However they are worded, all statements below give machine-learned estimates of the named method's results, not calculations or measurements. Some random noise has been added.

What does ML-predicted r2SCAN give for the impurity-modified work of separation of an interface holding an amount of C equivalent to 0.46 ML between Ag(111) and FeB-type HfSi(111) (remark: not checked against measurements)? about 1.1 J/m2.
Turning to the nearest-neighbour pair of interstitial Na and the Zn-on-B substitution in BN (P63/mmc), the ML-predicted HSE06 neutral-pair binding energy (positive when the pair is more stable than its separate neutral parts) amounts to 5.2 eV.
In the ML-predicted HSE06 description of an interstitial Cu atom directly beside substitutional Y on the Ge site in rutile GeO2, the binding energy (separated minus paired, all defects neutral) is about 3.3 eV.
Within the ML-predicted r2SCAN approximation, the interface segregation energy (referenced to the dopant inside the semiconductor, negative if the best interface site attracts it) for the S_Si substitutional defect at the plane of contact between Hf2Pd (relaxed from COD 1522586) and Si(001) (remark: an idealized interface) takes the value -2.12 eV.
Within the ML-predicted r2SCAN approximation, the segregation energy (best interface site versus semiconductor bulk, negative values favour pile-up) for an extra Pd atom between lattice sites at the Ge(001) face beneath a layer of Ru (remark: an idealized interface) takes the value about -1.70 eV.
Based on ML-predicted r2SCAN+rVV10, the work of separation (relaxed separated slabs minus the joined interface, per unit area, with the impurity on its preferred side) for an overlayer of Al(001) on corundum-type Al2O3(0001) with 1.2e15 atoms/cm² of S at the buried interface (remark: this method failed a lab check: a work of adhesion's change between two substrates) is estimated at 1.0 J/m2.
Result for the Pb(001)/Ta-ended aluminium diboride-type TaB2(0001) interface with Mn at a coverage of 0.62 ML (remark: this method has passed no lab check, and failed one on pairs that react), ML-predicted r2SCAN+rVV10 level, relaxed work of separation (cost per unit area of detaching the film, with the impurity on the more favourable face): 3.15 J/m2.
At the ML-predicted r2SCAN level, the best-site segregation energy (interface minus semiconductor interior) for the Cu_i defect at the interface of ZrSi on Ge(110) (remark: an idealized interface) is about -1.76 eV.
The ML-predicted HSE06 number for the association energy (energy released on pairing, with all species neutral) of the nearest-neighbour configuration of the Br-on-Se substitution and the Sb-on-Se substitution in monolayer MoSe2 is 1.78 eV.
For substitutional N on the O site and one Cr atom in an interstitial position in adjacent positions in the ZrSiO4 lattice, ML-predicted HSE06 gives the pair stabilization energy (energy saved by combining two neutral defects into a neutral complex) as 5.1 eV.
In this work, the binding energy (energy released when two neutral defects form a neutral pair) for the Y-on-Ge substitution and Cr on the Ge sublattice side by side in SiGe, ordered as zinc blende (the real alloy is random) at the ML-predicted HSE06 level is 1.2 eV.
For a system consisting of a single Mo atom replacing Si paired with S on the Si sublattice at nearest-neighbour distance in Si, the ML-predicted HSE06 neutral-state binding energy is 2.2 eV.
Evaluating the binding energy (drop in energy from two distant neutral defects to one neutral pair) for a pair of adjacent defects in SrTiO3 (I4/mcm) comprising the C-on-Ti substitution and O at an interstitial site with ML-predicted HSE06 gives 0.7 eV.
The ML-predicted r2SCAN prediction for the dopant segregation energy of an interstitial S atom at the junction of ScSi and Ge(110) (remark: an idealized interface) is -2.91 eV.
Within ML-predicted r2SCAN+rVV10, the film-substrate work of separation (including relaxation, with the impurity remaining on the surface where it is more stable) for the Au(111)/NbC(110) (rock salt structure) boundary decorated with F impurities at 4.0e14 cm⁻² (remark: this method has passed no lab check, and failed one on pairs that react) comes to about 1.8 J/m2.
The ML-predicted r2SCAN data give the solute segregation energy (energy with the dopant at its preferred interface site less that with it in the semiconductor) for a single Hf interstitial in the interfacial region of Hf5Si3/Ge(001) (remark: an idealized interface) as -3.4 eV.
